At the ML-r2SCAN+rVV10 level, a neutral vacancy on the selenium sublattice in Ag2HgIn2Se5 (C2221) (Se-rich limit) shows an energy of formation of 1.59 eV.
At the ML-r2SCAN meta-GGA level, a neutral Ni vacancy in In6NiFe (Pm-3) (Ni-rich) shows an energy of formation of 0.77 eV.
At the ML-r2SCAN+rVV10 level, a neutral Se vacancy in P2SSe2 (R3m) (Se-rich) shows an energy of formation of 1.01 eV.
According to ML-r2SCAN+rVV10, a neutral vacancy on the iron sublattice in FeGa2Sn (Pccn) (Fe-rich limit) has an energy of formation of 0.85 eV.
At the ML-r2SCAN+rVV10 level, a neutral vacancy on the sulfur sublattice in SrCdS2 (Pnma) (S-rich limit) shows an energy of formation of 2.92 eV.
At the ML-r2SCAN+rVV10 level, a neutral vacancy on the selenium sublattice in CaIn2Se4 (I422) (Se-rich limit) shows an energy of formation of 2.17 eV.
At the ML-r2SCAN meta-GGA level, a neutral Ni vacancy in Ba2Nd2Si6NiW (Cmcm) (Ni-rich) shows an energy of formation of 1.86 eV.
At the ML-r2SCAN meta-GGA level, a neutral vacancy on the rhodium sublattice in BaMgRhAg3 (Pmma) (Rh-rich limit) shows an energy of formation of 0.56 eV.
According to ML-r2SCAN meta-GGA, a neutral vacancy on the magnesium sublattice in MgAg2Au (Fm-3m) (Mg-rich limit) has an energy of formation of 1.53 eV.
At the ML-r2SCAN meta-GGA level, a neutral vacancy on the tin sublattice in GeSn35C36 (P3m1) (Sn-rich limit) shows an energy of formation of 3.03 eV.
According to ML-r2SCAN meta-GGA, a neutral Sb vacancy in U3Zr5Sb8 (R-3m) (Sb-rich) has an energy of formation of 3.16 eV.
According to ML-r2SCAN+rVV10, a neutral vacancy on the selenium sublattice in Dy5Se4 (R-3m) (Se-rich limit) has an energy of formation of 4.57 eV.
According to ML-r2SCAN meta-GGA, a neutral Si vacancy in Ti3Si (P42/n) (Si-rich) has an energy of formation of 4.00 eV.
According to ML-r2SCAN meta-GGA, a neutral H vacancy in Ba3Ir2H12 (P-3m1) (H-rich) has an energy of formation of 1.46 eV.
According to ML-r2SCAN meta-GGA, a neutral vacancy on the gallium sublattice in Mn5Ga12Pd3 (Cm) (Ga-rich limit) has an energy of formation of 0.67 eV.
At the ML-r2SCAN meta-GGA level, a neutral vacancy on the cobalt sublattice in CoSiTe4 (P21) (Co-rich limit) shows an energy of formation of 1.18 eV.
At the ML-r2SCAN+rVV10 level, a neutral vacancy on the selenium sublattice in SrGdCuTe2Se (Cmcm) (Se-rich limit) shows an energy of formation of 4.29 eV.
According to ML-GGA-PBEsol, a neutral vacancy on the oxygen sublattice in Ba3MgO4 (Cmcm) (O-rich limit) has an energy of formation of 5.81 eV.
At the ML-r2SCAN meta-GGA level, a neutral vacancy on the molybdenum sublattice in LaMoO4F (P21/c) (Mo-rich limit) shows an energy of formation of 12.02 eV.
According to ML-r2SCAN meta-GGA, a neutral vacancy on the oxygen sublattice in BaRu(BO3)2 (R-3c) (O-rich limit) has an energy of formation of 4.40 eV.
At the ML-r2SCAN meta-GGA level, a neutral vacancy on the ruthenium sublattice in RuSbTe (P21/c) (Ru-rich limit) shows an energy of formation of 2.74 eV.
According to ML-r2SCAN+U, a neutral vacancy on the antimony sublattice in Nd2CuSbO7 (Imma) (Sb-rich limit) has an energy of formation of 9.48 eV.
At the ML-r2SCAN meta-GGA level, a neutral vacancy on the palladium sublattice in PdAuCd2 (I4/mmm) (Pd-rich limit) shows an energy of formation of 0.83 eV.
According to ML-r2SCAN meta-GGA, a neutral F vacancy in NiF2 (P42/mnm) (F-rich) has an energy of formation of 5.81 eV.
At the ML-r2SCAN meta-GGA level, a neutral vacancy on the silicon sublattice in LaPd6Si3 (Pnma) (Si-rich limit) shows an energy of formation of 1.78 eV.
At the ML-r2SCAN meta-GGA level, a neutral vacancy on the vanadium sublattice in VAuC (Pnma) (V-rich limit) shows an energy of formation of 4.04 eV.
At the ML-r2SCAN meta-GGA level, a neutral vacancy on the selenium sublattice in Sr5TeSe4 (I4/m) (Se-rich limit) shows an energy of formation of 5.18 eV.
At the ML-r2SCAN meta-GGA level, a neutral vacancy on the palladium sublattice in MgPd5As (P4/mmm) (Pd-rich limit) shows an energy of formation of 1.25 eV.
At the ML-r2SCAN meta-GGA level, a neutral K vacancy in K2CaMgBe2AsP3 (Ibam) (K-rich) shows an energy of formation of 2.04 eV.
At the ML-r2SCAN meta-GGA level, a neutral vacancy on the oxygen sublattice in AlTaO4 (P2/c) (O-rich limit) shows an energy of formation of 6.69 eV.
At the ML-r2SCAN meta-GGA level, a neutral V vacancy in V12PdGe3 (Pmmm) (V-rich) shows an energy of formation of 1.83 eV.
According to ML-r2SCAN meta-GGA, a neutral vacancy on the bismuth sublattice in BiPdS (P213) (Bi-rich limit) has an energy of formation of 2.01 eV.